Machine-learning estimates for materials that may not exist

RbSr₆MnAu₃N₆F₆ (space group P2₁/c) | ML-r2SCAN | hole effective mass: 5.0 m_0
AcBiO₂Te (space group I4mm) | ML-r²SCAN+rVV10 | hole effective mass: 0.64 m_0
C13H18BrNO (space group P21) | ML-r²SCAN+rVV10 | hole effective mass: 9.7 m_0
Y₂Sn₅Bi₃Sb₅O₃₀ (space group P1) | ML-r2SCAN | hole effective mass: 4.5 m_0